Machine-learning estimates for materials that may not exist:

amorphous SiO2/HfO2 with an oxide layer of 50% Be and 50% V | ML-DFT-r2SCAN (remark: a learned potential made the glass; this method failed a lab check; the HfO2 is largely crystalline) | threshold shift -0.007 V
terbium iridium germanide TbIr2Ge2 [P4/nmm] | ML-DFT-r2SCAN | shear modulus 48.9 GPa
tin tungsten oxide SnW2O8 [P2/c] | ML-DFT-r2SCAN | bulk modulus 112 GPa
InP/In0.25Al0.75As0.375Sb0.625 heterojunction on In0.75Al0.25As(001) | ML-HSE06 with spin–orbit coupling (remark: this method failed a lab check) | electron barrier from the first layer into the second 0.82 eV
calcium scandium fluoride CaSc2F8 [I-42m] | ML-DFT-r2SCAN | electron effective mass 8.5 electron masses
titanium vanadium palladium nitride Ti3V9Pd3N4 [Pmm2], neutral vanadium-site vacancy, V-rich | ML-DFT-r2SCAN | formation energy 1.97 eV
Sr2IrAuAl4 intermetallic [Amm2] | ML-DFT-r2SCAN | shear modulus 37.6 GPa
nickel palladium gallium silicide Ni2Pd4GaSi5 [P21], neutral Ni-site vacancy, Ni-rich | ML-DFT-r2SCAN | formation energy 1.79 eV
Fe–Nb–Ni glass (82 at.% Fe, 10 at.% Nb and 8 at.% Ni) | ML-DFT-r2SCAN (remark: a learned potential made the glass; the modulus is about 15% above a fully relaxed glass's) | Young's modulus 143 GPa
bismuth telluride Bi2Te3 [P-3m1] | ML-DFT-HSE06 | estimated band gap 0.88 eV
Au2Pd3NiIn4Ba2 [Cmcm] | ML-DFT-r2SCAN | phonon-limited resistivity at 300 K 33.2 μΩ cm
rhombohedral BaSnF6 (10-10)/TiO2 (100) (P42/mnm) stack | ML-r2SCAN+rVV10 with HSE06 band edges | valence offset (film less substrate) -3.29 eV
Ca (111) coating on NaF (001) | ML-r2SCAN+rVV10 (remark: this method failed a lab check) | work of separation 0.31 J/m²
calcium hafnium oxide CaHf2O5 [P-1], absolute temperature 300 K | ML-DFT-r2SCAN | isotopically pure lattice thermal conductivity 3.4 W/(m K)
TeLuOx glass (Te:Lu = 75:25) | ML-r2SCAN+rVV10 (remark: a learned potential made the glass) | Young's modulus 48.8 GPa
molybdenum silicide Mo3Si4 [I4/mmm], (103) facet | ML-DFT-r2SCAN | work function 4.54 eV
Hg solute in W at 900 K | ML-DFT-r2SCAN | free energy of segregation to grain boundaries -1.72 eV
iron vanadium oxide FeVO4 [I41/amd], antisite Fe on the vanadium sublattice | ML-r2SCAN with HSE06 band edges (remark: further charges may be stable) | transition level above valence band (+1/0) 1.07 eV
Ba18Ca12La5Pt5Au5 [P63/mmc] | ML-DFT-r2SCAN | formation energy -0.46 eV per atom
In2AsS [R-3m] | ML-r2SCAN+rVV10 | formation energy -0.44 eV per atom
Al10O11 [P-1] | ML-DFT-HSE06 | electronic permittivity 3.91
C [P63/mmc], dilute-limit Ni incorporation | ML-r2SCAN+rVV10 | heat of solution from its element 5.54 eV
BiInS3 [P21/m], F on S's site, in the growth that favours it most | ML-r2SCAN+rVV10 with HSE06 band edges (remark: further charges may be stable) | formation energy with Fermi level in mid gap 0.09 eV
MgGa2NiAu4 intermetallic [Pm] | ML-DFT-r2SCAN | bulk modulus 116 GPa